Estimates for ideal, clean interfaces

## Ca₂Nb₂O₇ (110) with a CoPt (100) overlayer
ML-estimated r2SCAN+rVV10 results
remark: this method failed a lab check: work of separation
interfacial work of separation: 1.3 J/m^2

## F-43m NiMnSb(111) on R-3 Mo3Te4(01-12)
ML-estimated r2SCAN+rVV10 results
interfacial work of separation: 1.49 J/m^2

## V₂Se₉ (110) with a Nb₂AlC (0001) overlayer
ML-estimated r2SCAN+rVV10 results
remark: this method failed a lab check: work of separation
interfacial work of separation: 3.16 J/m^2

## PdSe₂ (001) with a Rh (100) overlayer
ML-estimated r2SCAN+rVV10 results
remark: this method failed a lab check: work of separation
interfacial work of separation: 2.17 J/m^2